compound; symmetry; case; theory; remark; result
amorphous Ge₁₆Sb₁₈Se₆₆; -; -; ML-r2SCAN+D3; a learned potential made the glass; form. energy -0.17 eV/atom
BaPd; R-3m; -; ML-r2SCAN+rVV10; -; predicted electronic band gap 0.00 eV
Y₂N₂O(11-1) slab; C2/c; from the bulk band edges; ML-r2SCAN; -; ionization potential 3.10 eV
Ti5Ge3Th; P63/mcm; (11-22) surface; an ML model of the study of adsorption in HSE06+D4 (starting from r2SCAN's structures); -; ΔE_ads(NH₃) at the HSE06-D4 level -1.49 eV
Hf6Ru5Rh; Immm; Ru and Rh on each other's sites, charge: 0; ML-r2SCAN; -; formation energy of a close antisite pair -0.09 eV
Zr₅Si₃Ag₂Sn₂Bi₂(101) slab; P-42m; -; ML-r2SCAN; -; surface formation energy 1.17 J m⁻²
InAlAs (6.25% In)/InGaAs (18.75% In) heterostructure, coherently strained to (001)-oriented Si₀.₆₅₆₂₅Ge₀.₂₁₈₇₅Sn₀.₁₂₅; -; -; ML-HSE06 + spin-orbit coupling; this method failed a lab check; conduction band offset (In₀.₁₈₇₅Ga₀.₈₁₂₅As relative to In₀.₀₆₂₅Al₀.₉₃₇₅As) -0.36 eV
Bi in Cu at 450 K; -; -; ML-r2SCAN; -; Gibbs free energy of grain boundary segregation -1.05 eV
Ru2MnAg; Cmcm; (010) surface; ML-BEEF-vdW, on RPBE's structures; -; energy of adsorption Ead of hydrogen at the BEEF-vdW level 0.08 eV
Sr2CdBr6; P-3; -; ML-r2SCAN+rVV10; without LO-TO splitting; highest Γ-point phonon frequency 173 cm^-1
amorphous Al₀.₆₇Mg₀.₃₃O₀.₅₆N₀.₅₁₇; -; -; ML-r2SCAN with HSE06's shift; "a learned potential made the glass; this method failed a lab check"; predicted Eg (Tauc) 3.75 eV
lanthanum sulfide (La₂S₃); P-1; La/S site exchange, charge: 0; ML-r2SCAN+rVV10; -; formation energy of a close antisite pair 7.18 eV